BaRaLa2Nd2Pt2O10 in P-1; ML-r2SCAN; phonon free energy at 298 K: 5 meV per atom
Nb3Pd3Se4 in R-3m; ML-r2SCAN; phonon free energy at 298 K: -29 meV per atom
Cu(IO3)2 in P21; ML-r2SCAN; phonon free energy at 298 K: 26 meV per atom
Sr3La3(BO3)5 in P63mc; ML-r2SCAN; phonon free energy at 298 K: 60 meV per atom
K2Mo2O7 in P-1; ML-r2SCAN; phonon free energy at 298 K: 26 meV per atom
Y2Al3Ge2 in C2/m; ML-r2SCAN; phonon free energy at 298 K: -11 meV per atom
NP in R-3m; ML-r2SCAN+rVV10; phonon free energy at 298 K: 67 meV per atom
KZnP in P63/mmc; ML-r2SCAN; phonon free energy at 298 K: -23 meV per atom